Formula  Space group  Theory  Rigidity modulus [GPa]
Be6In2Cu9Ag15  P-43m  ML-r2SCAN  34
La2Y5Sc3Sb5  F-43m  ML-r2SCAN  33
In2SnN2  P6_3/mmc  ML-LDA  40
Ba2LaGa11O20  Cm  ML-r2SCAN  50
Ti2Mn2CoRuGe2  P2_1  ML-r2SCAN  81
Ge9TiO11  P4  ML-r2SCAN+rVV10  28
Al2Fe7Co10B3C  P4/mmm  ML-r2SCAN  113
FePtGe  F-43m  ML-r2SCAN  23
K3Al12O4N10  P-42m  ML-r2SCAN+rVV10  49
YPd7Bi2  I4/mmm  ML-r2SCAN  34
NaSr3TaO6  Cm  ML-r2SCAN  55
Ca2La5I3N9  C2/m  ML-r2SCAN+rVV10  28